Estimated by a model fitted to DFT

We ran ML-predicted r2SCAN+rVV10 on Fe(110) on TiB(210) (FeB structure) (remark: this method has passed no lab check, and failed one on pairs that react) and found that its work of separation is 4.46 J/m².

When a Ti₂N(210) (P4₂/mnm)/MnPt(110) (P4/mmm) stack is calculated with ML-predicted r2SCAN+rVV10, the work of separation is 3.71 J/m².

We ran ML-predicted r2SCAN+rVV10 on a La(111) (Fm-3m)/BeSe(111)A (F-43m) stack (remark: this method failed a lab check: work of separation) and found that its work of separation is 1.79 J/m².

We ran ML-predicted r2SCAN+rVV10 on a HfTe₂(0001) (P-3m1)/YPt₂(111) (Fd-3m) stack and found that its work of separation is 1.27 J/m².

When a NdGa₂(0001) (P6/mmm)/YB₄(001) (P4/mbm) stack is calculated with ML-predicted r2SCAN+rVV10, the work of separation is 3.75 J/m².

When Pm-3m CoGa(110) on P4/mbm YB4(110) is calculated with ML-predicted r2SCAN+rVV10, the work of separation is 3.29 J/m².

When a Ti₃Se₄(10-10) (P6₃/m)/SrCN₂(01-12) (R-3m) stack is calculated with ML-predicted r2SCAN+rVV10 (remark: this method failed a lab check: work of separation), the work of separation is 1 J/m².

We ran ML-predicted r2SCAN+rVV10 on a TaS₃(10-1) (P2₁/m)/V₃Sb(110) (Pm-3n) stack and found that its work of separation is 3.88 J/m².

When Fm-3m VN(100) on I4/m Ti5Te4(110) is calculated with ML-predicted r2SCAN+rVV10, the work of separation is 1.1 J/m².

When a Cu(100) (Fm-3m)/Ba₃As₂O₈(01-15) (R-3m) stack is calculated with ML-predicted r2SCAN+rVV10 (remark: this method failed a lab check: work of separation), the work of separation is 0.87 J/m².

We ran ML-predicted r2SCAN+rVV10 on a Ru(10-11) (P6₃/mmc)/RbHoSe₂(10-11) (R-3m) stack (remark: this method failed a lab check: work of separation) and found that its work of separation is 1.51 J/m².

When an YN(100) (Fm-3m)/RbErO₂(0001) (R-3m) stack is calculated with ML-predicted r2SCAN+rVV10, the work of separation is 0.21 J/m².

When Pd(111) on SrHfO3(001) (orthorhombic perovskite structure) is calculated with ML-predicted r2SCAN+rVV10 (remark: this method failed a lab check: a work of adhesion's change between two substrates), the work of separation is 1.41 J/m².

When a KHoS₂(10-14) (R-3m)/Ba₂PbO₄(112) (I4/mmm) stack is calculated with ML-predicted r2SCAN+rVV10, the work of separation is 0.75 J/m².

We ran ML-predicted r2SCAN+rVV10 on a Na(111) (Im-3m)/NiSb(10-10) (P6₃/mmc) stack and found that its work of separation is 1.42 J/m².

When a Sr(0001) (P6₃/mmc)/LuNbO₄(010) (C2/c) stack is calculated with ML-predicted r2SCAN+rVV10 (remark: this method failed a lab check: work of separation), the work of separation is 0.93 J/m².

When a ScSi(111) (Cmcm)/PdSi(101) (Pnma) stack is calculated with ML-predicted r2SCAN+rVV10, the work of separation is 2.3 J/m².

When a HfSi(110) (Pnma)/Hf₃Ge(110) (P4₂/n) stack is calculated with ML-predicted r2SCAN+rVV10, the work of separation is 4.04 J/m².

When a CsAuCl₃(112) (I4/mmm)/ZrO₂(110) (Fm-3m) stack is calculated with ML-predicted r2SCAN+rVV10, the work of separation is 0.44 J/m².

When Pm-3m NbIr3(110) on R-3c Zr3O(10-11) is calculated with ML-predicted r2SCAN+rVV10, the work of separation is 5.3 J/m².

When a TiC(100) (Fm-3m)/Ga₄GeO₈(20-1) (C2/m) stack is calculated with ML-predicted r2SCAN+rVV10 (remark: this method failed a lab check: work of separation), the work of separation is 0.62 J/m².

When an YB₄(100) (P4/mbm)/Ti₃InN(100) (Pm-3m) stack is calculated with ML-predicted r2SCAN+rVV10, the work of separation is 2.7 J/m².

We ran ML-predicted r2SCAN+rVV10 on a SrTl(100) (Pm-3m)/ZrCl₂(0001) (R3m) stack (remark: this method failed a lab check: work of separation) and found that its work of separation is 0.54 J/m².

When R-3c NdAlO3(11-20) on R-3c LaAlO3(10-14) is calculated with ML-predicted r2SCAN+rVV10, the work of separation is 3.51 J/m².